Surrogate-model predictions

ML-predicted r2SCAN run on SiO2, Ge on interstitial sites in charge state +4, α-quartz finished: energy barrier for diffusion (excluding formation) = 0.64 eV
surrogate r2SCAN run on BeO, C_Be bound to a nearest-neighbour Be vacancy in the 0 charge state, wurtzite finished: rate-limiting migration barrier = 3.05 eV
ML-r2SCAN run on ZnS, vacancy-mediated Sc_Zn (V_Zn partner) in the -1 charge state, zinc-blende finished: hopping barrier for long-range diffusion = 1.39 eV
ML-predicted HSE06 run on GaAs, 0 state of substitutional Si on the As sublattice diffusing with a As vacancy, zinc-blende finished: rate-limiting migration barrier = 2.58 eV
ML-estimated HSE06 run on YOF in R-3m, Hf(i) [+4], rhombohedral finished: diffusion barrier = 2.12 eV
surrogate r2SCAN run on ZrO2 in P42/nmc, interstitial Ca atoms [+2], tetragonal finished: energy barrier for diffusion (excluding formation) = 2.16 eV